ML estimates for possibly hypothetical materials (not simulated directly)

[ML-hybrid DFT (HSE06)] BiIn3Se6 (space group P21/m), H on Se's site (remark: further charges may be stable): trap level Et − Ev (1+/0) = 1.2 eV
[ML-DFT (r2SCAN)] TaV2 on AlGaAs2(001): interfacial energy σ = 0.4 J m⁻²
[ML-r2SCAN with HSE06 band edges] Mg2NbN3 (space group Cmc2_1, no. 36), Li substituting for Mg (remark: further charges may be stable): trap level Et − Ev (1+/0) = 0.3 eV
[ML-DFT (r2SCAN)] a-Mg-Si-Sc-Al-O (cation ratio Mg:Si:Sc:Al = 38:28:19:15) (remark: a learned potential made the glass): formation energy = -3.1 eV per atom
[ML-r2SCAN+rVV10] Al3SbTe2 (space group P3m1), (01-11) surface: VBM depth below vacuum = 5.1 eV
[ML-r2SCAN with HSE06's shift] a-Al13.8Zr11.9Hf11.5O53.4N9.4 (remark: a learned potential made the glass; this method failed a lab check): estimated optical gap E_opt from Tauc extrapolation = 4.1 eV
[ML-r2SCAN with HSE06 band edges] KSr2Cd2Sb3 (space group C2/c), K on Sr's site, in the growth that favours it most (remark: further charges may be stable): energy of defect formation with the Fermi level at the gap centre = 0.0 eV
[ML-DFT (r2SCAN)] WP2 on GaN(0001): interfacial energy σ = 2.0 J m⁻²
[ML-r2SCAN with HSE06's shift] amorphous Zr79Hf11S10 oxynitride with 11% N (remark: a learned potential made the glass; this method failed a lab check): estimated optical gap E_opt from Tauc extrapolation = 4.0 eV
[ML-DD-r2SCANH with spin-orbit coupling] ZnAlMoO4 (space group P-4m2): estimated bandgap energy = 3.5 eV
[ML-r2SCAN+rVV10] a-Zn-Hf-Sn-O (cation ratio Zn:Hf:Sn = 68:27:5) (remark: a learned potential made the glass): E = 108 GPa
[ML-DFT (r2SCAN)] Ba2InSi2 (space group P4/mbm, no. 127): G = 24 GPa
[ML-DFT (r2SCAN)] Ta2C on InAlAs2(110): interfacial energy σ = 1.4 J m⁻²
[ML-hybrid DFT (HSE06)] CuNiAsO4 (space group Cmcm, no. 63): high-frequency dielectric constant ε∞ = 4.1
[ML-r2SCAN+U] NiMoS4 (space group P21/c): B0 = 71 GPa
[ML-DFT (r2SCAN)] NaEr(SO4)2 (space group Pc, no. 7), at 300 K: monoisotopic lattice thermal conductivity = 1.3 W m⁻¹ K⁻¹